Estimated by a model fitted to DFT

Compound	Symmetry	Case	Functional	Remark	Result
C	Fd-3m	manganese interstitial beside aluminum replacing a carbon atom	surrogate HSE06	-	binding energy for E_F pinned at the valence band's top 2.37 eV
hexagonal GeO2	-	nearest-neighbor pair of a S atom occupying an O site and a Li atom occupying a Ge site	ML-estimated HSE06	-	association energy for Li_Ge(-3) + S_O(0) → Li_Ge–S_O(-3) 0.81 eV
β-Ga2O3	C2/m	Sn on Ga's site next to Sr on Ga's site	ML-predicted HSE06	shallow levels aren't counted	transition level below conduction band (+1/0) 3.56 eV
ceria (cerium(IV) oxide)	Fm-3m, No. 225	complex formed by Cl in an interstitial position and vanadium in an interstitial position	ML-estimated DFT-HSE06	shallow levels aren't counted	(−2/−1) thermodynamic transition level above the valence band edge 3.47 eV
AlAs	-	Au on interstitial sites with charge +1, zinc-blende	estimated r2SCAN	-	migration barrier 0.44 eV
hafnon, HfSiO4	-	complex of substitutional W on the Hf sublattice and Y at a Si site	ML-estimated HSE06	shallow levels aren't counted	thermodynamic charge transition level (+2/+1) from the valence band 0.35 eV
ZrSiO4	I41/amd	nearest-neighbour pair of the N-on-O substitution and one Cl atom in place of a host O atom	ML-predicted HSE06	-	fixed-charge binding energy (q = +3) -0.23 eV
zinc-blende GaAs	-	Ge on the Ga site paired with interstitial Mn	ML-HSE06	-	neutral complex dissociation energy 0.14 eV
rock-salt MgO	-	Sc_Mg substitutional defect as a nearest neighbour of Ag at a site normally held by Mg	ML-HSE06	shallow levels aren't counted	position of the +1/0 level above the VBM 1.88 eV
monoclinic HfO2	-	first-neighbour pair formed by Li on the Hf sublattice and the Mg-on-Hf substitution	ML-predicted HSE06	shallow levels aren't counted	(-1/-3) level measured from the valence band maximum 1.72 eV
4H-SiC	-	Co atom occupying a Si site paired with a V_Si vacancy	ML-HSE06	-	association energy for Co_Si(-1) + v_Si(0) → Co_Si–v_Si(-1) 0.62 eV
orthorhombic YF3	-	N substituting F and migrating via a F vacancy, q = -1	ML-HSE06	-	migration barrier 0.87 eV
monoclinic ZrO2	-	Ag at a Zr site paired with a C atom occupying a Zr site	surrogate HSE06	shallow levels aren't counted	-3/-5 level, VBM-referenced 4.7 eV
InGaZnO4	P2/m	Y at a site normally held by Ga directly beside the Sr_Zn substitutional defect, an ordered alloy	estimated HSE06	-	fixed-charge binding energy (q = +1) 0.1 eV
bixbyite In2O3	-	nearest-neighbor pair of N on the O site and La in place of one In atom	ML-predicted HSE06	shallow levels aren't counted	location of ε(+1/0) above the valence band edge 1.81 eV
litharge-type SnO	-	Ga occupying one Sn site with the C-on-Sn substitution as its nearest neighbour	surrogate HSE06	shallow levels aren't counted	E_C − ε(+1/-1) 0.14 eV
TiO2	P42/mnm	migration of interstitial molybdenum, rutile, charge +4	ML-predicted HSE06	-	diffusion barrier 1.63 eV
wurtzite GaN	-	Hf_Ga substitutional defect directly beside substitutional Hf on the Ga site	ML-predicted HSE06	shallow levels aren't counted	+2/+1 ionization level above the VBM 2.99 eV
alpha-Al2O3	R-3c	C on the Al site paired with a Mn_i interstitial	surrogate HSE06	shallow levels aren't counted	transition level above valence band (-2/-3) 6.91 eV
Cu2O	Pn-3m	complex of a F atom occupying an O site and an extra, interstitial Cl atom	ML-predicted HSE06	-	binding energy at E_F = mid-gap 1.46 eV
Si2N2O	Cmc21	interstitial Ga diffusion, orthorhombic, charge 0	estimated r2SCAN	-	migration energy 0.66 eV
ZnTe	F-43m	Ge hopping via vacancies, zinc-blende, on Zn's site, paired with a vacancy of Zn, charge 0	surrogate r2SCAN	-	diffusion barrier 1.61 eV
silicon	-	Pt substituting for Si paired with the Si interstitial at nearest-neighbour distance	ML-predicted HSE06	shallow levels aren't counted	+1/0 transition level relative to the CBM (downward) 0.72 eV
fluorite CaF2	-	V_F-Cu_i pair	estimated HSE06	shallow levels aren't counted	E(+2/+1) − E_VBM 6.38 eV
Hf0.5Zr0.5O2 in hafnia's polar orthorhombic form, with Hf and Zr in alternate (001) planes	-	nearest-neighbour pair of one In atom in place of a host Zr atom and La on the Zr sublattice	ML-HSE06	-	fixed-charge binding energy for In_Zr(+1) + La_Zr(+1) → In_Zr–La_Zr(+2) 0.87 eV
3C-GaP	-	complex of niobium in place of one gallium atom and rhenium on the gallium site	estimated HSE06	-	fixed-charge binding energy (q = +1) 0.33 eV
ZnO	P63mc	Mn on Zn moving with a neighbouring V_Zn with charge -1, wurtzite	ML-estimated r2SCAN	-	kinetic barrier to long-range diffusion 1.22 eV
zinc-blende ZnSe	-	H_i-Mn_i pair	ML-HSE06	shallow levels aren't counted	distance of the +2/+1 level below the conduction band 1.37 eV
α-quartz SiO2	-	rhenium at a silicon site beside gallium at an oxygen site	ML-HSE06	-	pair binding energy at total charge -2 0.73 eV
bulk hexagonal BN	-	Mg on B's site next to a vacancy of B	ML-predicted HSE06	-	binding energy (positive if they attract) (between neutral defects) 3.91 eV
molybdenite (MoS2)	P63/mmc	As at a site normally held by S adjacent to a single K interstitial	ML-HSE06	-	energy released by the reaction As_S(-1) + K_i(+1) → As_S–K_i(0) 0.51 eV
zinc-blende InP	-	interstitial Ru atoms in charge state 0	surrogate HSE06	-	migration barrier 1.01 eV